# Predictions of a model fitted to DFT for real and hypothetical materials (not first-principles results)

cubic Cu2Pd3B in No. 212
functional: ML-DFT-r2SCAN
imaginary part of the interband dielectric function at 1.25 eV: 30.1

tetragonal Fe2PtH in No. 107
functional: ML-DFT-r2SCAN
imaginary part of the interband dielectric function at 1.25 eV: 30.7

orthorhombic GaGe2Sb in No. 51
functional: ML-r²SCAN+rVV10
imaginary part of the interband dielectric function at 1.25 eV: 8.0

tetragonal Cu12IrPt3 in No. 87
functional: ML-DFT-r2SCAN
imaginary part of the interband dielectric function at 1.25 eV: 33.6

tetragonal Ca2Au4Zn2Ga in No. 139
functional: ML-DFT-r2SCAN
imaginary part of the interband dielectric function at 1.25 eV: 23.9

tetragonal Ti2AgSc3 in No. 123
functional: ML-DFT-r2SCAN
imaginary part of the interband dielectric function at 1.25 eV: 30.7

monoclinic Ca3Mg7Ge4 in No. 12
functional: ML-DFT-r2SCAN
imaginary part of the interband dielectric function at 1.25 eV: 20.1

LaHfPdAu in F-43m
functional: ML-DFT-r2SCAN
imaginary part of the interband dielectric function at 1.25 eV: 17.8

BaAuZn in P-3c1
functional: ML-DFT-r2SCAN
imaginary part of the interband dielectric function at 1.25 eV: 20.5

tetragonal ScCo2NiB in No. 123
functional: ML-DFT-r2SCAN
imaginary part of the interband dielectric function at 1.25 eV: 30.9

tetragonal YIr2GaGe in No. 129
functional: ML-DFT-r2SCAN
imaginary part of the interband dielectric function at 1.25 eV: 22.2

monoclinic Sc10V3Rh2W5 in No. 11
functional: ML-DFT-r2SCAN
imaginary part of the interband dielectric function at 1.25 eV: 32.7